Output of a DFT surrogate for known or invented materials.

Formula  Symmetry  Method  Result
Sr7Hf(LaO3)6  R-3  ML-r²SCAN  phonon contribution to the static permittivity 13.8
Cd2K4P6N2O23  P-6c2  ML-r²SCAN  hole mass parallel to the c-axis 4.9 m_0